These calculated values have been blurred a little, so none is exact

Crystal & Symmetry & System & Method & Result \\
\hline
HfO2 & Pca21 & Sr migration by the vacancy mechanism, polar orthorhombic, on Hf's site, paired with a vacancy of Hf, charge -6 & approximate DFT-r2SCAN & energy barrier for migration along [0 0 1] 2.42 eV \\
theta-alumina & - & defect pair of a N substitutional on O and a Mg substitutional on Al (NO–MgAl) & approximate DFT-HSE06 & E_bind for Mg_Al′ + N_O^× ⇌ (Mg_Al-N_O)′ (isolated defects minus complex) -0.57 eV \\
4H-silicon carbide & P6_3mc & defect pair of a Ga substitutional on Si and a F substitutional on C (GaSi–FC) & approximate DFT-HSE06 & E_bind for F_C^••• + Ga_Si′ ⇌ (F_C-Ga_Si)^•• (isolated defects minus complex) 2.12 eV \\